monoclinic Li2CaThS4 [No. 10]
functional: ML-r2SCAN + spin-orbit coupling
valence spin splitting: 0.0 meV

orthorhombic LiZr2N3 [No. 71]
functional: ML-r2SCAN + spin-orbit coupling
valence spin splitting: 0.0 meV

monoclinic ZnInI4 [No. 15]
functional: ML-r2SCAN + spin-orbit coupling
valence spin splitting: 0.0 meV

monoclinic Fr6AgBr5 [No. 12]
functional: ML-r2SCAN + spin-orbit coupling
valence spin splitting: 0.0 meV